# ML estimates

[ML-HSE06] BiLa₂BO₆ [R3]: index of refraction (n) = 2.05
[ML-r2SCAN] AgZrVO₅ [C2/c]: energy difference between the first and second conduction bands = 0.24 eV
[ML-r2SCAN] HfPd8Ge2 [Immm]: real permittivity ε′ at 633 nm = 2.5
[ML-r2SCAN] Ca2I2Mg3 [C2/m]: imaginary part of the interband dielectric function at 1.25 eV = 16.1
[ML-r2SCAN] IrPd3Ge2 [Fm-3m]: cohesive energy = 4.94 eV per atom
[ML-r2SCAN] CsK₇Zn₂₈In₄ [C222₁]: ħω_p,min = 2.06 eV
[ML-r2SCAN] Ca₂Ag₆Ge₅ [I4/mmm]: luminous transmittance of a 10 nm thick film = 42.8 %
[ML-r²SCAN shifted to the HSE06 gap] CsScS₂ [C2/c]: refractive index in the long-wavelength limit = 1.98